Compound	Symmetry	Case	Functional	Remark	Result
InHfTaO₆	P-31c, No. 163	-	ML-r2SCAN+SOC	-	conduction spin splitting 0.0 meV
ScVCr	Imma	-	ML-DFT (r2SCAN)	-	permittivity at 633 nm (ε2) 24.1
Hf₂Ti₃NiMo₂	P-1, No. 2	-	ML-DFT (r2SCAN)	-	highest plasma frequency 3.36 eV
GeBi₃Te₄	Amm2, No. 38	-	ML-r2SCAN+rVV10	-	formation energy with spin-orbit coupling -0.06 eV/atom
Re₁₀Ag₂Ge₃	R-3, No. 148	-	ML-DFT (r2SCAN)	-	interband ε2 (1.5 eV) 31.8
La₅Y₅Cd₃Rh	C2/m, No. 12	-	ML-DFT (r2SCAN)	-	reflectance (633 nm) 59.4 %
Pb4Ni2Ga3	C2/m	-	ML-DFT (r2SCAN)	-	reflectance (dip in reflectance) 59.9 %
Zr₃NiPt₂PdGa₂	Amm2, No. 38	-	ML-DFT (r2SCAN)	-	reflectance (550 nm) 55.1 %
MgIrF₆	P-31c, No. 163	temperature: 300 K	ML-r2SCAN+U	-	four phonon percent of heat carrying phonons scattering 7.6
TlAsS3	Pnma	As on S's site	ML-DD-RSH-CAM	further charges may be stable	transition level below conduction band (+1/0) 0.81 eV
HfTiNi₄Ga₂	P-6m2, No. 187	-	ML-DFT (r2SCAN)	probably metallic, and in good metals electrons carry most of the heat	minimum lattice thermal conductivity 1.08 W/(m K)
HfZr₃V₈	R3m, No. 160	-	ML-DFT (r2SCAN)	-	transverse sound speed 1.48 km/s